Values estimated by a neural network for possibly hypothetical materials

| Compound | Space group | System | Method | Ionization energy [eV] |
|---|---|---|---|---|
| SrLaAuSe₃ | Pnma | (1 0 1)-oriented surface, from the bulk band edges | ML-HSE06 | 6.00 |
| Li₂Te·2H₂O | Cmmm | (1 0 0)-oriented surface, from the bulk band edges | ML-HSE06 | 5.03 |
| Na4GaAlTa2O10 | Cc | (11-2) surface, from the bulk band edges | ML-r2SCAN | 6.32 |
| MgSiN2 | P63/mmc | (10-12) surface, from the bulk band edges | ML-HSE06 | 6.05 |
| Ca3Mn2U3O14 | R-3m | (11-20) surface, from the bulk band edges | ML-HSE06 | 4.82 |
| La3Hf3Nb6InO23 | P21/m | (001) surface, from the bulk band edges | ML-r2SCAN | 4.40 |
| CuPO₃F (copper monofluorophosphate) | P2₁/c | (1 0 1̄)-oriented surface, from the bulk band edges | ML-HSE06 | 8.76 |
| Rb₂Be(SO₄)₂·2H₂O | P2₁/c | (1 0 0)-oriented surface, from the bulk band edges | ML-HSE06 | 7.93 |